Estimates, from a fitted model

Columns: ML-estimated highest zone-centre phonon frequency [THz]; ML-estimated thermal conductivity [W/(m K)]
CaTa2S6 is 11.7 3.2
Ca0.95Eu0.05B6 (No. 221) is 39.6 24
O6WYb2 is 25.4 3.6
Rb2PtCl4 is 9.77 0.9
Bi7Sn is 2.98 7.2
Ba3OF2 is 7.14 16
AsS4Sb is 13.3 1.5
Cl2GaSc2 is 9.84 9